Estimates for ideal, clean interfaces

Formula; Method; Remark; Work of separation [J/m²]
P63/mmc Pt2B(0001) on F-43m ScAuSn(110); surrogate r²SCAN+rVV10; this method failed a lab check: work of separation; 3.3
hexagonal BN(0001) on top of cubic PbS(111); surrogate r²SCAN+rVV10; -; 0.2
cubic HgPo(100) on top of tetragonal FePt(001); surrogate r²SCAN+rVV10; -; 2.8
Ca(001)/TiC(001) (rock salt structure); surrogate r²SCAN+rVV10; this method has passed no lab check, and failed one on pairs that react; 1.6
P63/mmc MnAs(10-10) on I4/mcm Fe2B(001); surrogate r²SCAN+rVV10; -; 2.7
monoclinic Pt3Si(10-1) on top of orthorhombic Ca3Ti2O7(100); surrogate r²SCAN+rVV10; this method failed a lab check: work of separation; 1.7
Cr(110) on MoN(10−10) (δ-MoN structure); surrogate r²SCAN+rVV10; this method has passed no lab check, and failed one on pairs that react; 3.9
orthorhombic Ni2Si(001) on top of orthorhombic Sr3SiO(100); surrogate r²SCAN+rVV10; this method failed a lab check: work of separation; 1.9